Machine-learning estimates, not calculations

Compound & Theory & Remark & Result \\
\hline
trigonal hafnium ditelluride (0001)/hexagonal scandium oxysulfide (0001) interface & ML-estimated r²SCAN+rVV10 & this method failed a lab check: work of separation & work per unit area to separate the interface into two free surfaces 0.3 J/m^2 \\
hexagonal Pt$_2$B(0001)/fcc cobalt(100) interface & ML-estimated r²SCAN+rVV10 & - & work per unit area to separate the interface into two free surfaces 4.1 J/m^2 \\
P-3m1 SrZn2P2(10-11) on P42/mmc PtS(110) & ML-estimated r²SCAN+rVV10 & - & work per unit area to separate the interface into two free surfaces 1.5 J/m^2 \\
iron(110)/S-terminated Ti$_2$SC(0001) interface & ML-estimated r²SCAN+rVV10 & this method has passed no lab check, and failed one on pairs that react & reversible work per unit area to separate the interface into two free surfaces 2.6 J/m^2 \\
tetragonal pentatungsten trisilicide (101)/tetragonal tristrontium silicate (110) interface & ML-estimated r²SCAN+rVV10 & this method failed a lab check: work of separation & work per unit area to separate the interface into two free surfaces 1.6 J/m^2 \\
orthorhombic V$_2$B$_3$(111)/cubic lanthanum phosphide (100) interface & ML-estimated r²SCAN+rVV10 & this method failed a lab check: work of separation & work per unit area to separate the interface into two free surfaces 1.7 J/m^2 \\
nickel monoaluminide (110)/C54-type titanium disilicide (010) interface & ML-estimated r²SCAN+rVV10 & this method has passed no lab check, and failed one on pairs that react & reversible work per unit area to separate the interface into two free surfaces 2.8 J/m^2 \\
C15 YNi$_2$(100)/hexagonal YCu$_5$(10-10) interface & ML-estimated r²SCAN+rVV10 & - & work per unit area to separate the interface into two free surfaces 3 J/m^2 \\
cubic YIr$_2$(100)/fcc copper(110) interface & ML-estimated r²SCAN+rVV10 & - & work per unit area to separate the interface into two free surfaces 3.4 J/m^2 \\
trigonal Co$_2$AlSi$_2$(0001)/rock-salt potassium hydride (100) interface & ML-estimated r²SCAN+rVV10 & this method failed a lab check: work of separation & work per unit area to separate the interface into two free surfaces 0.5 J/m^2 \\
cubic titanium carbide (100)/monoclinic hafnium tritelluride (001) interface & ML-estimated r²SCAN+rVV10 & - & work per unit area to separate the interface into two free surfaces 0.7 J/m^2 \\
orthorhombic scandium(III) telluride (001)/tetragonal AgLaOS(102) interface & ML-estimated r²SCAN+rVV10 & - & work per unit area to separate the interface into two free surfaces 0.8 J/m^2 \\